At the ML-r²SCAN+rVV10 with HSE06 band edges level, RbDyO₂(101̄4) deposited on SiO₂(100) (I4̄2d) (remark: 4f levels left out) shows a valence band offset ΔE_v (positive if lower in SiO₂) of 3.20 eV.

At the ML-r²SCAN+rVV10 with HSE06 band edges level, SmSI(0001) deposited on Bi₂O₂Se(101) (remark: 4f levels left out) shows a valence band offset ΔE_v (positive if lower in Bi₂O₂Se) of -1.87 eV.

According to ML-r²SCAN+rVV10 with HSE06 band edges, P4/nmm CaHBr(001) on I-42d CuGaS2(101), fit 2 has a valence band offset ΔE_v (positive if lower in CuGaS₂) of -1.58 eV.

At the ML-r²SCAN+rVV10 with HSE06 band edges level, InGaO₃(0001) deposited on KF(100) shows a valence band offset ΔE_v (positive if lower in KF) of 0.87 eV.

According to ML-r²SCAN+rVV10 with HSE06 band edges, F-43m InP(110) on I4/mmm Tb2O2Te(101) (remark: 4f levels left out) has a valence band offset ΔE_v (positive if lower in Tb₂O₂Te) of -0.50 eV.

According to ML-r²SCAN+rVV10 with HSE06 band edges, c-BN(110) deposited on TiS₂(0001) has a valence band offset ΔE_v (positive if lower in TiS₂) of -1.79 eV.

According to ML-r²SCAN+rVV10 with HSE06 band edges, I4/mmm BaO2(001) on Fm-3m Li2S(111), fit 2 has a valence band offset ΔE_v (positive if lower in Li₂S) of -0.61 eV.

According to ML-r²SCAN+rVV10 with HSE06 band edges, MgCN₂(011̄2) deposited on hexagonal MoTe₂(0001) has a valence band offset ΔE_v (positive if lower in MoTe₂) of -0.99 eV.

According to ML-r²SCAN+rVV10 with HSE06 band edges, Fd-3m ZnGa2O4(110) on I41/a BaAu2O4(112) has a valence band offset ΔE_v (positive if lower in BaAu₂O₄) of -0.94 eV.

According to ML-r²SCAN+rVV10 with HSE06 band edges, F-43m CdSe(110) on F-43m CdTe(110) has a valence band offset ΔE_v (positive if lower in CdTe) of -0.51 eV.

According to ML-r²SCAN+rVV10 with HSE06 band edges, RbTmO₂(101̄4) deposited on InPO₄(011) (remark: 4f levels left out) has a valence band offset ΔE_v (positive if lower in InPO₄) of 1.80 eV.

According to ML-r²SCAN+rVV10 with HSE06 band edges, KBr(100) deposited on SrZnF₄(112) has a valence band offset ΔE_v (positive if lower in SrZnF₄) of 2.61 eV.

At the ML-r²SCAN+rVV10 with HSE06 band edges level, K₃OI(100) deposited on ZnO(101̄0) shows a valence band offset ΔE_v (positive if lower in ZnO) of 0.97 eV.

According to ML-r²SCAN+rVV10 with HSE06 band edges, Fm-3m CaF2(111) on P-3m1 MgAl2C2(0001) has a valence band offset ΔE_v (positive if lower in MgAl₂C₂) of -6.65 eV.

At the ML-r²SCAN+rVV10 with HSE06 band edges level, Rb₂PtS₂(011) deposited on PbZrO₃(001) shows a valence band offset ΔE_v (positive if lower in PbZrO₃) of 1.25 eV.

At the ML-r²SCAN+rVV10 with HSE06 band edges level, SrTiO₃(100) deposited on MgAl₂Se₄(0001) shows a valence band offset ΔE_v (positive if lower in MgAl₂Se₄) of -1.36 eV.

At the ML-r²SCAN+rVV10 with HSE06 band edges level, Sr₃P₄(110) deposited on Te(101̄0) shows a valence band offset ΔE_v (positive if lower in Te) of -0.56 eV.

According to ML-r²SCAN+rVV10 with HSE06 band edges, Ca₂SnO₄(010) deposited on Si(110) has a valence band offset ΔE_v (positive if lower in Si) of -3.10 eV.

At the ML-r²SCAN+rVV10 with HSE06 band edges level, AlN(101̄0) deposited on ScNbO₄(010) shows a valence band offset ΔE_v (positive if lower in ScNbO₄) of 1.84 eV.

At the ML-r²SCAN+rVV10 with HSE06 band edges level, Fm-3m K2Se(111) on R-3m RbHoSe2(0001) (remark: 4f levels left out) shows a valence band offset ΔE_v (positive if lower in RbHoSe₂) of -0.04 eV.

At the ML-r²SCAN+rVV10 with HSE06 band edges level, BaMg₂P₂(0001) deposited on CdTe(111)A, lattice match 2 shows a valence band offset ΔE_v (positive if lower in CdTe) of -0.02 eV.

At the ML-r²SCAN+rVV10 with HSE06 band edges level, CuBSe₂(103) deposited on ZnO(112̄0) shows a valence band offset ΔE_v (positive if lower in ZnO) of 1.73 eV.

At the ML-r²SCAN+rVV10 with HSE06 band edges level, CaPtO₃(011) deposited on HfO₂(010) (Pbca) shows a valence band offset ΔE_v (positive if lower in HfO₂) of 1.47 eV.

At the ML-r²SCAN+rVV10 with HSE06 band edges level, Na₂S(110) deposited on NaHF₂(011̄2) shows a valence band offset ΔE_v (positive if lower in NaHF₂) of 4.95 eV.